HfCuB2 (space group Pnma), (211) surface | ML-DFT-r2SCAN | work function: 4.24 eV
TiRh3 contact on AlN(000-1) | ML-DFT-r2SCAN | interface energy: 1.97 J/m²
Au3Cu contact on Ge(100) | ML-DFT-r2SCAN | interface energy: 0.56 J/m²
Sr2EuTaO6 (space group R-3), Li on Sr's site | ML-DFT-HSE06 (remark: further charges may be stable) | transition level above valence band (0/-1): 0.60 eV
Zr2Ti2W (space group R-3m, rhombohedral) | ML-DFT-r2SCAN | shear modulus: 44.2 GPa
Li5AlCl8 (space group Cmmm, orthorhombic) | ML-DFT-r2SCAN (remark: without LO-TO splitting) | top optical phonon: 416 cm-1
BaSbSn2Se6 (space group C2/c, monoclinic) | ML-r2SCAN+rVV10 | energy of formation: -0.72 eV/atom
K5Li2Ti2GeTe4 (space group P1, triclinic) | ML-DFT-r2SCAN | predicted band gap: 0.53 eV